Surrogate-model predictions

[estimated HSE06] 4H-SiC, F-on-C substitution immediately neighbouring Cl substituting for C (remark: shallow levels aren't counted): transition level above valence band (0/-1) = 2.91 eV
[ML-estimated HSE06] α-Al2O3, N on the O sublattice next to the Mn_Al substitutional defect: neutral binding energy = 1.06 eV